Surrogate-model predictions

With ML-predicted r2SCAN+rVV10, we obtain for P63/mcm Hf5Al3N(10-11) on I4/mmm NbPd3(101) an ideal work of separation (W$_{sep}$) of 4.7 J m-2.

Calculations on P4/mmm MnIr(112) on Pna21 ZnGeN2(010) with ML-predicted r2SCAN+rVV10 (remark: this method failed a lab check: work of separation) yield an ideal work of separation (W$_{sep}$) of 2.6 J m-2.

Calculations on Pnma Li3PO4(100) on Fddd Ag2SO4(001) with ML-predicted r2SCAN+rVV10 yield an ideal work of separation (W$_{sep}$) of 1 J m-2.

With ML-predicted r2SCAN+rVV10, we obtain for L12 CuAu$_{3}$ (110)/cubic Sc$_{4}$C$_{3}$ (110) (remark: this method failed a lab check: work of separation) an ideal work of separation (W$_{sep}$) of 3 J m-2.

With ML-predicted r2SCAN+rVV10, we obtain for the interface between Rh (111) and TiO2-terminated BaTiO$_{3}$ (001) (remark: this method failed a lab check: a work of adhesion's change between two substrates) a separation work of 1.8 J m-2.

With ML-predicted r2SCAN+rVV10, we obtain for Pm-3m LaMg(100) on I4/mcm Mo2B(101) an ideal work of separation (W$_{sep}$) of 2.9 J m-2.

Calculations on Fm-3m NaCl(100) on P21/m Y2S3(10-1) with ML-predicted r2SCAN+rVV10 yield an ideal work of separation (W$_{sep}$) of 0.4 J m-2.

With ML-predicted r2SCAN+rVV10, we obtain for orthorhombic VB (010)/cubic YNiBi (100) (remark: this method failed a lab check: work of separation) an ideal work of separation (W$_{sep}$) of 2.9 J m-2.

Calculations on the interface between CuPd (110) and Na$_{2}$O (110) with ML-predicted r2SCAN+rVV10 (remark: this method failed a lab check: a work of adhesion's change between two substrates) yield a separation work of 1.4 J m-2.

Calculations on orthorhombic Ni$_{2}$Ge (001)/hexagonal YGa$_{2}$ (0001) with ML-predicted r2SCAN+rVV10 yield an ideal work of separation (W$_{sep}$) of 3.6 J m-2.

With ML-predicted r2SCAN+rVV10, we obtain for cubic LaPb$_{3}$ (100)/rhombohedral PtTe (0001) an ideal work of separation (W$_{sep}$) of 1.3 J m-2.

Calculations on orthorhombic W$_{2}$C (101)/hexagonal Mg (10$\bar{1}$1) with ML-predicted r2SCAN+rVV10 yield an ideal work of separation (W$_{sep}$) of 3 J m-2.

With ML-predicted r2SCAN+rVV10, we obtain for orthorhombic Nb$_{2}$C (100)/orthorhombic LiC (112) (remark: this method failed a lab check: work of separation) an ideal work of separation (W$_{sep}$) of 2 J m-2.

Calculations on cubic TaN (100)/cubic BaS (100) with ML-predicted r2SCAN+rVV10 (remark: this method failed a lab check: work of separation) yield an ideal work of separation (W$_{sep}$) of 1 J m-2.

With ML-predicted r2SCAN+rVV10, we obtain for the interface between CuZn (110) and Si-terminated V$_{3}$Si (111) (remark: this method has passed no lab check, and failed one on pairs that react) a separation work of 3.2 J m-2.

Calculations on tetragonal TaMoN (001)/tetragonal VNi$_{3}$ (001) with ML-predicted r2SCAN+rVV10 yield an ideal work of separation (W$_{sep}$) of 3.1 J m-2.

Calculations on monoclinic Ni$_{3}$Sn$_{4}$ (001)/rhombohedral PdCoO$_{2}$ (01$\bar{1}$2) with ML-predicted r2SCAN+rVV10 yield an ideal work of separation (W$_{sep}$) of 1.8 J m-2.

Calculations on 1T'-MoTe$_{2}$ (001)/rhombohedral KPrS$_{2}$ (10$\bar{1}$4) with ML-predicted r2SCAN+rVV10 (remark: this method failed a lab check: work of separation) yield an ideal work of separation (W$_{sep}$) of 0.4 J m-2.

With ML-predicted r2SCAN+rVV10, we obtain for the interface between TiAl (101) and N-terminated Ta$_{2}$N ($\bar{1}$2$\bar{1}$1) (remark: this method has passed no lab check, and failed one on pairs that react) a separation work of 3.9 J m-2.

With ML-predicted r2SCAN+rVV10, we obtain for fcc Pb (110)/trigonal SrMg$_{2}$N$_{2}$ (0001) (remark: this method failed a lab check: work of separation) an ideal work of separation (W$_{sep}$) of 0.7 J m-2.

With ML-predicted r2SCAN+rVV10, we obtain for cubic LuRh$_{2}$ (111)/413 MAX phase AlTi$_{4}$N$_{3}$ (0001) an ideal work of separation (W$_{sep}$) of 5.6 J m-2.

With ML-predicted r2SCAN+rVV10, we obtain for fcc Al (100)/orthorhombic KCuO$_{2}$ (010) (remark: this method failed a lab check: work of separation) an ideal work of separation (W$_{sep}$) of 0.3 J m-2.

Calculations on tetragonal Ba$_{2}$SnO$_{4}$ (001)/TiSi2-type RuAl$_{2}$ (111) with ML-predicted r2SCAN+rVV10 yield an ideal work of separation (W$_{sep}$) of 1.1 J m-2.

Calculations on Im-3m W(110) on Fm-3m BaF2(110) with ML-predicted r2SCAN+rVV10 (remark: this method failed a lab check: work of separation) yield an ideal work of separation (W$_{sep}$) of 0.6 J m-2.

With ML-predicted r2SCAN+rVV10, we obtain for β-W (100)/Chevrel-phase Mo$_{3}$Te$_{4}$ (10$\bar{1}$1) an ideal work of separation (W$_{sep}$) of 2.6 J m-2.

With ML-predicted r2SCAN+rVV10, we obtain for Fm-3m La(111) on P6/mmm MgB2(10-11) an ideal work of separation (W$_{sep}$) of 2.4 J m-2.

With ML-predicted r2SCAN+rVV10, we obtain for the interface between Zr (0001) and Sr-terminated SrZrO$_{3}$ (010) (remark: this method failed a lab check: a work of adhesion's change between two substrates) a separation work of 1.7 J m-2.

With ML-predicted r2SCAN+rVV10, we obtain for P4/mbm V3B2(201) on Cmcm CaAg(001) an ideal work of separation (W$_{sep}$) of 2.3 J m-2.

Calculations on hexagonal Pd$_{2}$Si (11$\bar{2}$1)/C15 YPt$_{2}$ (111) with ML-predicted r2SCAN+rVV10 yield an ideal work of separation (W$_{sep}$) of 3.3 J m-2.

Calculations on rhombohedral LaAlO$_{3}$ (10$\bar{1}$4)/cubic AlP (110) with ML-predicted r2SCAN+rVV10 yield an ideal work of separation (W$_{sep}$) of 2.5 J m-2.

Calculations on R-3m KLaO2(10-14) on I41/a SrWO4(112) with ML-predicted r2SCAN+rVV10 yield an ideal work of separation (W$_{sep}$) of 0.9 J m-2.

Calculations on tetragonal Mo$_{3}$B$_{2}$ (100)/cubic HfRu (110) with ML-predicted r2SCAN+rVV10 yield an ideal work of separation (W$_{sep}$) of 4.8 J m-2.